interface between amorphous Ga0.9Zn0.1O1.45 and InAs
functional: ML-r²SCAN with hybrid band edges
remark: a learned potential made the glass; this method failed a lab check
electron injection barrier: 1.23 eV